| crystal | symmetry | theory | elastic constant (C66) [GPa] |
|---|---|---|---|
| Hf10H4O2W2 | P21/c | ML-r²SCAN+rVV10 | 81 |
| MnLaB | P4/nmm, no. 129 | ML-r²SCAN+rVV10 | 74 |
| I2BrCl | P-1 | ML-r²SCAN+rVV10 | 8 |
| Hg3TeS2 | Cc, no. 9 | ML-r2SCAN meta-GGA | 13 |